Surrogate-model predictions (not simulated directly):

formula; space group; theory; ε_inf
K12V15Cd2CuCl3O45; P-1; ML-r²SCAN+U and HSE06; 3.07
monoclinic ScKCrF6 (scandium potassium chromium fluoride); C2; ML-r²SCAN+U and HSE06; 2.00